ML-r2SCAN+rVV10 predicts that Pd (001) on top of delafossite-type PdCoO2 (01−12) (remark: this method failed a lab check) has a W_sep of 2.24 J/m^2.
an ML model of a dielectric-dependent hybrid + spin-orbit coupling gives NaSbO3/Bi0.5La0.5ScO3, (001) orientation, at the in-plane lattice constant of LaScO3 (remark: this method failed a lab check) a band offset VBM(first layer) − VBM(second layer) of -1.18 eV.
ML-r2SCAN gives BaSrZn3Pb2O7 in R3m an εs of 19.0.
ML-r2SCAN+rVV10 with HSE06 band edges predicts that Fm-3m TiN (100) deposited on R-3c InF3 (01-12), fit 2 (remark: this method failed a lab check) has an electron barrier height of 0.30 eV.
ML-r2SCAN+U gives Hf3V9Fe2MoO30 in C2 (at 300 K) a lattice thermal conductivity without isotope scattering of 2.51 W/m·K.
ML-r2SCAN gives ReRu/amorphous Al2O3 (remark: a learned potential made the glass; this method failed a lab check) an effective work function of 4.41 eV.
ML-r2SCAN predicts that amorphous 51.7TiO2·33.3HfO2·14.9Ta2O5 (remark: a learned potential made the glass) has an ε(0) of 22.6.
ML-r2SCAN with HSE06 band edges gives ScCu2Ga on BAs(001) (remark: this method failed a lab check) an electron barrier height of 1.03 eV.